# Predictions of a model fitted to DFT for possibly hypothetical materials (not simulated directly)

In1 Rb1 Te4 in P3₁
functional: ML-r²SCAN+rVV10
hole effective mass mp*: 1.17 m_0

Bi1 Ga1 Mg1 O4 in P2₁/m
functional: ML-r2SCAN
hole effective mass mp*: 1.81 m_0

Ba7 Cu4 La16 Mg1 O40 Pt4 in P1
functional: ML-r²SCAN+U
hole effective mass mp*: 9.9 m_0

CaCuScSe3 in Cmcm
functional: ML-r²SCAN+rVV10, without spin-orbit coupling, averaged at 300 K, over all directions
avg. mh*: 0.68 m_0

Sr3Be6Sb2P4 in R32
functional: ML-r²SCAN+rVV10
hole effective mass mp*: 0.312 m_0

Au8 In8 Nb7 V1 in F4̄3m
functional: ML-r2SCAN
hole effective mass mp*: 1.77 m_0

C₁₅H₁₁BrO in P1̄
functional: ML-r²SCAN, averaged at 300 K
avg. mh*: 7.5 m_0

Mg1 O4 Zn3 in Pmc2₁
functional: ML-r2SCAN
hole effective mass mp*: 2.30 m_0